These notes report only estimates from a machine-learned model of what the named methods would give, not calculations or measurements. Some random noise has been added.

Result for a vacancy decorated with one Se and two Ga on adjacent substitutional sites in Ge (Fd-3m), surrogate HSE06 level, total neutral-cluster binding energy: 3.3 eV.
For the pair binding energy (neutral charge states, negative if unbound) for F on a host lattice site with Ta at an interstitial site as its nearest neighbour in Si, the surrogate HSE06 value is 2.83 eV.
Note on SiGe, ordered as zinc blende (the real alloy is random) with the B_Ge substitutional defect sitting right next to the B_i defect: pair binding strength (energy by which the neutral pair lies below its separate neutral constituents) with surrogate HSE06 is about 2.20 eV.
Method: surrogate HSE06; property: vacancy-dopant cluster binding energy (amount by which the neutral cluster lies below all its isolated neutral parts); structure: a vacancy decorated with three Sn and one N on adjacent substitutional sites in Ge (Fd-3m); value: 2.7 eV.
For one Sn atom in place of a host Si atom and substitutional Zr in adjacent positions in the silicon lattice, the surrogate HSE06 neutral binding energy (referenced to the two isolated neutral defects, positive if pairing is favoured) is about 1.1 eV.
For a vacant site bordered by one Bi in substitutional positions in germanium after capturing Co at an interstitial site (remark: all defects neutral), surrogate HSE06 gives the interstitial trapping energy as 2.6 eV.
Property: binding energy (drop in energy from two distant neutral defects to one neutral pair); system: interstitial Mn in the first coordination shell of Pd at a site normally held by Ge in SiGe, ordered as zinc blende (the real alloy is random); surrogate HSE06 value: 1.70 eV.
Q: What is the surrogate HSE06 defect-pair binding energy (all species neutral, positive for attraction) for a defect pair in SiGe with Pd at a site normally held by Si next to the Ca-on-Ge substitution? A: about 1.71 eV.
The surrogate HSE06 result for the neutral-state binding energy of the nearest-neighbour pair of interstitial Cr and Zr on the Ge sublattice in SiGe (F-43m) is about 1.1 eV.
For the capture energy (drop in energy on adding one neutral interstitial to the neutral cluster) of a complex of one vacancy and two Mg on adjoining lattice sites in Ge with an extra vanadium atom between lattice sites attached, surrogate HSE06 yields about 2.3 eV.
For the W_i defect and Ni at a site normally held by Si in adjacent positions in the SiGe, ordered as zinc blende (the real alloy is random) lattice, surrogate HSE06 gives the binding energy (cost of moving the two defects far apart, all species neutral) as 2.3 eV.
Density functional theory with surrogate HSE06 puts the neutral-pair binding energy (positive when the pair is more stable than its separate neutral parts) for a pair of adjacent defects in Si (Fd-3m) comprising substitutional Sb and one Co atom in place of a host Si atom at 1.7 eV.
